# Learned estimates of DFT results for real and hypothetical materials (not first-principles results)

[ML-r²SCAN] Sc3MoB7 (P-6m2): E_form = -0.80 eV/atom
[ML-r²SCAN+rVV10] AgCuHgZnCl6 (P2): estimated E_g = 0.99 eV
[ML-r²SCAN] AgTaO2 (P63/mmc), temperature: 300: κ_L (avg., isotopically pure, 300 K, r2SCAN-BTE) = 42 W m-1 K-1
[ML-r²SCAN with HSE06 band edges] Al2SnS5 (Pnnm), Al_{i} center, in the growth regime where the defect forms most readily (remark: further charges may be stable): formation energy for E_F in the middle of the band gap = 0.85 eV
[ML-r²SCAN+U] Ti4O6NF (Cm): effective mass of electrons = 2.31 m_0
[ML-r²SCAN] Os2CuAl (I4/mmm), (112) surface: E_ad of H using r²SCAN = -0.73 eV
[ML-r²SCAN] GaZrO2 (Fm-3m): estimated E_g = 0.00 eV
[ML-r²SCAN] Al, Ga at infinite dilution: solution energy relative to the elemental solute = 0.30 eV
[ML-r²SCAN] amorphous HfSiO4–NbTa interface, with 4.5 interfacial O atoms per nm² (remark: a learned potential made the glass; this method failed a lab check): EWF = 4.33 eV
[ML-r²SCAN with HSE06 band edges] Ti5Si3 in contact with GaN(0001) (remark: this method failed a lab check): n-SBH = 0.25 eV
[ML-r²SCAN] Sc3Si5 in contact with O-terminated diamond(001): interfacial energy per unit area (γ_int) = -3.91 J/m^2
[ML-r²SCAN] Mg2AsN3 (Cmc2_1), (110) surface, from the bulk band edges: E_vac − E_VBM = 5.86 eV